A machine-learned model estimated all of the following values to approximate the stated functional; they are not calculations or measurements. Some random noise has been added.

The ML-HSE06 value of the binding energy of the complex (energy cost of separating the pair) for neutral defects for a scandium interstitial neighboring a zirconium interstitial (Scᵢ–Zrᵢ) in Si-I is 1.5 eV.
The relaxed separation work (lower of the values for leaving the impurity on the film or on the substrate) that ML-r2SCAN assigns to the chromium(110)/silica(101) (α-cristobalite structure) junction incorporating Cl impurities at 5.7e14 cm⁻² (remark: not checked against measurements) is about 0.1 J/m^2.
In ML-HSE06, the binding energy (positive if they attract) (between neutral defects) associated with Ru on Ge's site next to Sn on Ge's site in diamond-cubic Ge (Fd-3m) is -0.04 eV.
Applied to the defect in diamond-cubic Ge (Fd-3m) made by adding a single Cu interstitial to a vacancy decorated with three N on adjacent substitutional sites, ML-HSE06 gives the interstitial detachment energy (cost of moving the added interstitial far from the cluster, all species neutral) as about 2.1 eV.
For Ge containing the Ti_i defect attached to the vacancy-centred Mg2V cluster, the sequential binding energy (energy with which the preformed neutral cluster holds one further neutral interstitial) expected from ML-HSE06 is 2.3 eV.
Modelling an interstitial Pd atom located at the silicon(100)/a-Tb2O3 boundary (remark: an idealized interface; a learned potential made the glass) with ML-r2SCAN, one finds that the dopant segregation energy is -1.40 eV.
Evaluating the binding energy (positive if they attract) (between neutral defects) for a tantalum–oxygen defect pair (Ta_Ge–O_Ge) in diamond-cubic germanium (Fd3̄m) with ML-HSE06 gives 3.2 eV.
For the dopant segregation energy (best interface site relative to the semiconductor interior, negative if the interface is preferred) of an interface between titanium and germanium(100) containing N at a site normally held by Ge (remark: an idealized interface), ML-r2SCAN yields about -4.4 eV.
For the relaxed film-substrate work of separation for silver(001) bonded to titanium carbide (001) (rock salt structure) with Mn at 12.1 atoms per nm² in between (remark: this method has passed no lab check, and failed one on pairs that react), the ML-r2SCAN+rVV10 value is about 2.8 J/m^2.
At the ML-r2SCAN level, the work of separation (relaxed, with the impurity staying on whichever surface gives the lower energy) for B-terminated hafnium diboride (0001) (aluminium diboride structure) covered first with P at a dose of 1.0e15 cm^-2 and then with bismuth(0001) (remark: not checked against measurements) is 0.2 J/m^2.
For a system consisting of a cluster of three Te substituted next to a vacancy in diamond-cubic Ge (Fd-3m) with one Pt atom in an interstitial position attached, the ML-HSE06 interstitial binding energy (relative to the existing neutral cluster and a distant neutral interstitial, positive if bound) is 1.6 eV.
Applied to CuPd(110) bonded to hafnium oxide (101) (tetragonal zirconia structure) with 8.9 S atoms per square nanometre in between (remark: not checked against measurements), ML-r2SCAN gives the relaxed separation energy per unit area as 0.15 J/m^2.
